Estimated by a model fitted to DFT

formula  method  remark  work of separation [J/m²]
La(111) on a CoSi₂(111) substrate  ML-r2SCAN+rVV10  this method has passed no lab check, and failed one on pairs that react  3.49
Cu₃Au(111) with a Ti₃AlC₂(0001) overlayer  ML-r2SCAN+rVV10  -  4.05
B₄C(010) with a TaMoN(001) overlayer  ML-r2SCAN+rVV10  this method failed a lab check: work of separation  2.12
P-421c Pd4Se(001) on Pm-3m SrZrO3(100)  ML-r2SCAN+rVV10  this method failed a lab check: work of separation  1.44
NbIr(110) with an Y₂BiO₂(101) overlayer  ML-r2SCAN+rVV10  -  2.54
R-3m AgInO2(01-12) on F-43m Li2AgSb(100)  ML-r2SCAN+rVV10  -  1.2
Ca(001) on a Mo-ended MoB₂(0001) substrate  ML-r2SCAN+rVV10  this method has passed no lab check, and failed one on pairs that react  2.05
LiRhO₂(0001) with an Er(10-10) overlayer  ML-r2SCAN+rVV10  this method failed a lab check: work of separation  2.97
Sm(0001) with a Nb₃Ge(111) overlayer  ML-r2SCAN+rVV10  -  2.99
YCu₅(11-21) with an Ir₃Si(101) overlayer  ML-r2SCAN+rVV10  -  4.06
Fm-3m BaF2(111) on P-3m1 Ba3MgNb2O9(0001)  ML-r2SCAN+rVV10  -  0.8
Cu(111) on a Mo₂C(110) substrate  ML-r2SCAN+rVV10  this method has passed no lab check, and failed one on pairs that react  3.34